Estimated by a model fitted to DFT

{"compound": "orthorhombic Cr₃C₂ (001)/bcc V (110) junction", "method": "surrogate r2SCAN+rVV10", "work of separation [J/m²]": 5.96}
{"compound": "AlB2-type ThNi₂ (101̄0)/tetragonal YSi₂ (103) junction", "method": "surrogate r2SCAN+rVV10", "work of separation [J/m²]": 3.48}
{"compound": "R-3m MoB2(01-12) on P4/mmm MnIr(110)", "method": "surrogate r2SCAN+rVV10", "work of separation [J/m²]": 4.08}
{"compound": "cubic TaN (100)/fcc Ni (100) junction", "method": "surrogate r2SCAN+rVV10", "work of separation [J/m²]": 3.35}
{"compound": "K(110) on C(111) (diamond structure)", "method": "surrogate r2SCAN+rVV10", "remark": "this method failed its lab check", "work of separation [J/m²]": 0.77}
{"compound": "C40 NbGe₂ (101̄1)/monoclinic BiVO₄ (010) junction", "method": "surrogate r2SCAN+rVV10", "remark": "this method failed a lab check: work of separation", "work of separation [J/m²]": 1.09}
{"compound": "cubic MgPd (100)/monoclinic Ti₈Se₃ (201̄) junction", "method": "surrogate r2SCAN+rVV10", "work of separation [J/m²]": 4}
{"compound": "P63/mmc Hf(10-11) on Pa-3 PtAs2(100)", "method": "surrogate r2SCAN+rVV10", "remark": "this method failed a lab check: work of separation", "work of separation [J/m²]": 3.69}
{"compound": "C40 NbGe₂ (101̄0)/tetragonal W₅Si₃ (110) junction", "method": "surrogate r2SCAN+rVV10", "work of separation [J/m²]": 3.5}
{"compound": "Fd-3m C(111) on P-31m CaSb2O6(11-20)", "method": "surrogate r2SCAN+rVV10", "work of separation [J/m²]": 3.94}
{"compound": "rhombohedral PdCoO₂ (011̄2)/orthorhombic Ca₂Ge (001) junction", "method": "surrogate r2SCAN+rVV10", "remark": "this method failed a lab check: work of separation", "work of separation [J/m²]": 1.87}
{"compound": "orthorhombic ZrTe₅ (021)/hexagonal Ti (0001) junction", "method": "surrogate r2SCAN+rVV10", "work of separation [J/m²]": 2.54}